These calculated values have been blurred a little, so none is exact.

Property: migration barrier in all three dimensions; system: diffusion of interstitial Sn in carbon (Fd-3m, diamond-cubic, q = +2) (remark: r2SCAN's barrier changed by -0.55 eV from the smaller supercell to the larger, so it may not be converged in the cell's size; In r2SCAN a form with the displaced host atom further from the guest, or the host further rearranged, lies up to 0.5 eV below the lowest compact form); approximate r2SCAN value: about 3.87 eV.
For diffusion of interstitial Na in stannic oxide (P42/mnm, rutile, q = +1), we find the approximate r2SCAN Em along [0 0 1] to be 0.12 eV.
[approximate r2SCAN] The Em along [0 0 1] for diffusion of interstitial Fe in hafnium dioxide (Pca21, polar orthorhombic, q = 0, unpaired electrons: 2) is 2.14 eV.
The migration barrier in all three dimensions obtained with approximate HSE06 for diffusion of interstitial Sn in magnesia (q = +2) is 1.4 eV.
The predicted migration barrier in all three dimensions for La migration by the vacancy mechanism in GaP (F-43m, zinc-blende, on Ga's site, paired with a vacancy of Ga, charge -3) (remark: The r2SCAN search in 216 sites also met a path whose top is at only about 2.2 eV), using approximate r2SCAN, is 3.23 eV.
For a system consisting of migration of the W_Ge–V_Ge pair in germanium oxide (P42/mnm, rutile, q = -2), the approximate r2SCAN Em along [0 0 1] is about 4.58 eV.
